Learned estimates of DFT results for possibly hypothetical materials (not first-principles results).

Task: estimate the ML-r²SCAN+rVV10 result for Hf0.46Ga0.29As0.25 amorphous alloy (remark: a learned potential made the glass).
Answer: formation energy -0.58 eV/atom

Q: What does ML-r²SCAN+rVV10 give for a-Zr0.87Zn0.13O1.87 (remark: a learned potential made the glass)?
A: The formation energy is -3.48 eV/atom.

Task: estimate the ML-r²SCAN+rVV10 result for amorphous Hf52Al43Sr5 oxynitride with 29% N (remark: a learned potential made the glass).
Answer: formation energy -2.89 eV/atom

Q: What does ML-r²SCAN+rVV10 give for a-B0.4Hf0.36P0.24O1.92 (remark: a learned potential made the glass)?
A: The formation energy is -2.95 eV/atom.

Q: What does ML-r²SCAN+rVV10 give for amorphous Hf41Ti28Zr20Y11 oxide (remark: a learned potential made the glass)?
A: The formation energy is -3.63 eV/atom.

Q: What does ML-r²SCAN+rVV10 give for amorphous Ti61Se26P13 (remark: a learned potential made the glass)?
A: The formation energy is -0.96 eV/atom.

Q: What does ML-r²SCAN+rVV10 give for a-Lu0.71Ge0.29O1.65 (remark: a learned potential made the glass)?
A: The formation energy is -3.13 eV/atom.

Q: What does ML-r²SCAN+rVV10 give for a-Se0.45B0.43Te0.12 (remark: a learned potential made the glass)?
A: The formation energy is -0.20 eV/atom.

Q: What does ML-r²SCAN+rVV10 give for amorphous Al83Ti11B6 oxide (remark: a learned potential made the glass)?
A: The formation energy is -3.19 eV/atom.

Q: What does ML-r²SCAN+rVV10 give for a-Ta0.9Al0.1O2.4 (remark: a learned potential made the glass)?
A: The formation energy is -3.04 eV/atom.

Q: What does ML-r²SCAN+rVV10 give for amorphous silicon-nitrogen-hydrogen (38 at.% Si, 11 at.% N and 51 at.% H, 1.923 g/cm3) (remark: a learned potential made the glass)?
A: The formation energy is -0.11 eV/atom.

Q: What does ML-r²SCAN+rVV10 give for amorphous silicon yttrium oxynitride (Si0.72Y0.28O1.111N0.499) (remark: a learned potential made the glass)?
A: The formation energy is -2.59 eV/atom.